None of the values below was calculated or measured; each is a machine-learned estimate of what the named method would yield. Some random noise has been added.

According to ML-predicted HSE06, the binding energy of the complex for neutral defects (positive if bound) for a Vac_Mg-Cr_Mg pair in magnesium oxide (MgO) (No. 225) equals 4.2 eV.
For one Mn atom in an interstitial position at the boundary between Si (111) and a film of Nb₃Ga (remark: an idealized interface), the segregation energy (minimum dopant energy over interface sites minus its energy within the semiconductor) at the ML-predicted r2SCAN level of theory is -2.7 eV.
Q: What is the ML-predicted r2SCAN interfacial segregation energy for substitutional Sn on the Si site at the interface of Si (110) with an overlayer of Lu (remark: an idealized interface)? A: -0.4 eV.
In the ML-predicted HSE06 description of Si-site Cu adjacent to Si-site Co (Cu(Si)–Co(Si)) in zinc-blende Si0.5Ge0.5 (an ordered alloy), the pairing energy for neutral pair from neutral constituents (> 0 is attractive) is about 0.17 eV.
Our ML-predicted r2SCAN estimate of the work of separation after relaxation for the W (110)/rock salt-structured TiC (110) junction incorporating F impurities at 6.9e14 cm⁻² (remark: not checked against measurements) is 1.3 J/m².
